* K8H5F3 (space group R-3m, #166): ML-r2SCAN+rVV10 shifted to the HSE06 gap birefringence Δn at 589 nm 0.0030
* silver lanthanum molybdate (space group C2/m, #12): an ML model of an independent-particle absorption spectrum (r2SCAN, shifted to HSE06's gap) birefringence Δn at 589 nm 0.081
* NaLi2Cl4 (space group C2/c, #15): ML-r2SCAN+U shifted to the HSE06 gap birefringence Δn at 589 nm 0.40
* U2LuO8 (space group C2/m, #12): ML-r2SCAN shifted to the HSE06 gap birefringence Δn at 589 nm 0.27
* ThRaRb2Se4 (space group P2/m, #10): ML-r2SCAN+rVV10 shifted to the HSE06 gap birefringence Δn at 589 nm 0.159
* GaInPbCl6 (space group P312, #149): ML-r2SCAN+U+rVV10 shifted to the HSE06 gap birefringence Δn at 589 nm 0.030
* C10H12Cl2Pb4O2Zn (space group P-1, #2): ML-r2SCAN+rVV10 shifted to the HSE06 gap birefringence Δn at 589 nm 0.104
* YKCsS3 (space group C2/m, #12): ML-r2SCAN+rVV10 shifted to the HSE06 gap birefringence Δn at 589 nm 0.194
* Cs2Li3FeO4 (space group P2): ML-r2SCAN+U shifted to the HSE06 gap birefringence Δn at 589 nm 0.029
* Pb2PO4Cl (space group P31, #144): ML-r2SCAN shifted to the HSE06 gap birefringence Δn at 589 nm 0.0229
* BiRu2O7(O3) (space group P21/m): ML-r2SCAN+rVV10 shifted to the HSE06 gap birefringence Δn at 589 nm 0.64
* CAuO3 (space group P21/m, #11): ML-r2SCAN+U shifted to the HSE06 gap birefringence Δn at 589 nm 0.94